crystal & symmetry & functional & summed IR intensity ΣI_IR [km/mol] \\
\hline
cubic Pd(CO$_{3}$)$_{2}$ & Pa$\bar{3}$ & ML-r2SCAN & 10460 \\